Estimates only: a machine-learned model predicted what each named method would give, and no value below is a calculation or measurement. Some random noise has been added.

The binding energy (positive if they attract) (between neutral defects) for a defect pair of the Pd interstitial and the Ru interstitial in Si-I, according to surrogate hybrid DFT (HSE06), is 1.08 eV.
The surrogate hybrid DFT (HSE06) number for the complex binding energy (neutral defects, isolated defects minus complex) of a substitutional bromine atom next to ruthenium in an interstitial position in diamond cubic Si (No. 227) is 2.11 eV.
System: a complex of one vacancy and two B and one Sn on adjoining lattice sites in diamond-cubic Ge (Fd-3m); functional: surrogate hybrid DFT (HSE06); overall cluster binding energy (all species neutral, positive when more stable than the fully separated parts): 0.87 eV.
For the binding energy (positive if they attract) (between neutral defects) of Na on Si's site next to interstitial Cl in diamond cubic Si (Fd-3m), surrogate hybrid DFT (HSE06) yields about 2.60 eV.
